Estimates, from a fitted model

Columns: ML-estimated bandgap [eV]; ML-estimated formation enthalpy [eV/atom]
SnHN | 2.14 -0.01
La0.3Tb0.7CuTeO | 2.09 -2.00
rhombohedral Bi₁.₂Sb₀.₈Te₃ [R3̄m] | 0.15 -0.14
AgInTi₀.₀₆Ge₀.₉₄S₄ | 2.48 -0.55
K₀.₉Rb₀.₁SnAsS₅ | 2.18 -0.60
Ag₀.₁Cu₁.₉S | 1.83 -0.25
Bi₃CoNa₉Br₆O₂₅ | 2.97 -0.90
SbGe | 0.63 -0.02
Y₆BaH₈O₁₄ | 5.58 -2.75
Sr₀.₆Eu₀.₄Te | 2.27 -1.98
SbBr | 1.12 -0.40
Na₃LuCl₆ | 6.71 -2.31
PdS₁.₈O₀.₂ | 1.00 -0.29
Bi₀.₉₈Na₀.₀₂FeO₃ | 2.23 -1.49
ZnCdCu3.95Ag0.05Sn2S8 | 1.39 -0.55
Cd₀.₅Zn₀.₅S₀.₂₉Se₀.₇₁ | 2.29 -0.81